Estimated by a model fitted to DFT

Q: What does ML-estimated HSE06 give for a complex of an extra, interstitial Cl atom and interstitial O in 4H-SiC?
A: The binding energy (Fermi level at the conduction band's bottom) is 0.46 eV.

Task: estimate the ML-HSE06 result for Si at a site normally held by S and Re substituting for Mo side by side in 2H-MoS2.
Answer: complex binding energy, Re_Mo(+1) + Si_S(0) → Re_Mo–Si_S(+1) 0.41 eV

Q: What does ML-estimated HSE06 give for the nearest-neighbour configuration of one Be atom in place of a host Ge atom and a single Co interstitial in SiGe, ordered as zinc blende (the real alloy is random)?
A: The association energy for Be_Ge(-2) + Co_i(+1) → Be_Ge–Co_i(-1) is 1 eV.

Task: estimate the surrogate HSE06 result for the nearest-neighbour configuration of one H atom in an interstitial position and K substituting for Ga in α-GaN.
Answer: binding energy (positive if they attract) (K_Ga(-2) + H_i(+1) → K_Ga–H_i(-1)) 2.22 eV

Q: What does ML-HSE06 give for the 1NN complex of one Ag atom in place of a host Hf atom with Ba occupying one Hf site in monoclinic HfO2?
A: The binding energy with the Fermi level at the host's own trapped hole's level is 0.49 eV.

Task: estimate the estimated HSE06 result for Mn at an interstitial site immediately neighbouring substitutional Sb on the Si site in diamond cubic Si (Fd-3m).
Answer: energy lowering upon pairing, Sb_Si(+1) + Mn_i(+1) → Sb_Si–Mn_i(+2) -0.22 eV

Q: What does surrogate HSE06 give for the Zn_Sc-Mn_i complex in cubic Sc2O3 (Ia-3)?
A: The binding energy (positive if they attract) (Fermi level at the conduction band's bottom) is 0.32 eV.

Q: What does estimated HSE06 give for the 1NN complex of substitutional Sr on the Y site with one Fe atom in an interstitial position in cubic Y2O3 (Ia-3)?
A: The binding energy (attraction positive) for Sr_Y(-1) + Fe_i(+2) → Sr_Y–Fe_i(+1) is 0.8 eV.

Q: What does ML-predicted HSE06 give for Mg on Si's site next to interstitial K in beta-Si3N4 (P63/m)?
A: The binding energy at E_F = mid-gap is 1.59 eV.

Q: What does ML-estimated HSE06 give for substitutional Zn on the Ge sublattice paired with Zn at a Ge site in diamond-cubic Ge (Fd-3m)?
A: The pair binding energy (Zn_Ge(-2) + Zn_Ge(-2) + 3 h⁺ → Zn_Ge–Zn_Ge(-1)) is -0.11 eV.

Task: estimate the ML-estimated HSE06 result for the Ga_Zn-Cu_i pair in wurtzite ZnO.
Answer: energy released by the reaction Ga_Zn(+1) + Cu_i(+2) → Ga_Zn–Cu_i(+3) -1.12 eV

Q: What does ML-HSE06 give for the nearest-neighbour configuration of substitutional Ga on the B site and O at an interstitial site in hexagonal BN?
A: The binding energy at E_F = the valence band's top is 0.69 eV.

Task: estimate the ML-predicted HSE06 result for Mo occupying one Al site as a nearest neighbour of one Ti atom in place of a host Al atom in wurtzite AlN.
Answer: energy lowering upon pairing, Mo_Al(+2) + Ti_Al(+1) → Mo_Al–Ti_Al(+3) -1.01 eV

Task: estimate the ML-HSE06 result for a complex of a fluorine interstitial and a Na_i interstitial in cubic CdTe.
Answer: binding energy evaluated at the conduction band's bottom 0.48 eV

Q: What does ML-predicted HSE06 give for substitutional Br on the O site with an empty La lattice site as its nearest neighbour in hexagonal La2O3 (P-3m1)?
A: The binding energy of the complex formed via Br_O(-1) + v_La(-3) → Br_O–v_La(-4) is 0.99 eV.

Task: estimate the ML-predicted HSE06 result for a nearest-neighbor pair of Ta at a Sn site and Li replacing a Sn atom in alpha-SnO (P4/nmm).
Answer: binding energy (positive if they attract) (Fermi level at mid-gap) 0.31 eV